- Ba0.5Pb0.5TiO3/BiGaO3 on SrHfO3(001): an ML model of a dielectric-dependent hybrid+SOC (remark: this method failed a lab check) conduction band offset of BiGaO₃ with respect to Ba₀.₅Pb₀.₅TiO₃ 0.4 eV
- monoclinic Ga₂CdO₄ [P2₁/c]: ML-r²SCAN static εr 11
- trigonal V₅Zr₂Te₆O₂ [P3m1], (112̄0)-oriented surface: ML-RPBE E_ads(H) from RPBE -0.5 eV
- glassy Si₀.₁₃Te₀.₂₂Se₀.₆₅: ML-r2SCAN+rVV10 (remark: a learned potential made the glass) volumetric mass density 4.3 g/cm^3
- triclinic Ga₄Cd₂Se₃S₃O₂ [P1]: ML-r2SCAN+rVV10 (remark: without LO-TO splitting) ω_max(Γ) 619 1/cm
- monoclinic Pb₄Ir [P2/m]: ML-PBEsol modulus of rigidity (G) 18 GPa
- rutile-type GeO₂(100) with a Pd(001) overlayer: ML-r2SCAN+rVV10 with HSE06 band edges electron injection barrier 0.0 eV
- film of CrHf on Al₂O₃: ML-r²SCAN (remark: a learned potential made the glass) ideal work of separation with unrelaxed surfaces 3.5 J/m2
- eulytite-type Bi₄Ge₃O₁₂(100) on an orthorhombic AlO₂H(100) substrate: ML-r2SCAN+rVV10 (remark: this method failed a lab check) work of interfacial separation 0.6 J/m2
- cubic Be₄TaAl [F4̄3m]: ML-r²SCAN K0 153 GPa
- monoclinic SrSb₂ [P2₁/m], (011)-oriented surface: ML-r2SCAN+rVV10 work function 3.8 eV
- Rh(001) on LaInO3(010) (orthorhombic perovskite structure): ML-r2SCAN+rVV10 with HSE06 band edges electron injection barrier 2.1 eV
- orthorhombic Zn₂GaO₅B [Pbam], (010)-oriented surface: ML-r2SCAN+rVV10 ionization potential 6.4 eV
- monoclinic Pd₉V₆Hf₄ [C2/m]: ML-r²SCAN ΔHf -0.5 eV/atom
- MgS₁₋ₓSeₓ (x = 0.9375)/InₓAl₁₋ₓAs (x = 0.5625) interface, (001) orientation, at the in-plane lattice constant of GaAs: ML-HSE06+SOC (remark: this method failed a lab check) valence band offset of MgS₀.₀₆₂₅Se₀.₉₃₇₅ with respect to In₀.₅₆₂₅Al₀.₄₃₇₅As -1.8 eV
- trigonal RbFr₂I₃ [P3̄m1], Rb diffusion via vacancies, ion charge: 1, path: the easiest: ML-HSE06 on a learned potential's paths activation energy for migration 0.6 eV
- triclinic MoNa₄O₂N₂ [P1̄], neutral O-site vacancy (V_O), O-rich limit: ML-r²SCAN formation energy 5.3 eV
- crystalline Ti3YC4 on amorphous HfSiO4 with 7 O/nm² between them: ML-r²SCAN (remark: a learned potential made the glass; this method failed a lab check) eWF 4.1 eV
- amorphous H57Si29C14 at 2.086 g/cm³: ML-r²SCAN (remark: a learned potential made the glass) static dielectric constant ε0 8
- Ru on 6H-SiC(0001): ML-r²SCAN interface energy per unit area 1.4 J/m2
- orthorhombic Ga₂Co₃B₂ [Cmmm], (061)-oriented surface: ML-r²SCAN ΔE_CO* (r2SCAN) -1.6 eV
- rhombohedral Ir₄MgTm₃ [R3̄m], (101̄1)-oriented surface: ML-r²SCAN work function 3.5 eV
- K3SbTeS3 [R3c], (11-20) surface: ML-r²SCAN ionization potential 4.1 eV
- orthorhombic BiInMg₂ [Ccce], (111)-oriented surface: an ML model of the study of adsorption in HSE06+D4 (starting from r2SCAN's structures) HSE06-D4 Ead of H 0.1 eV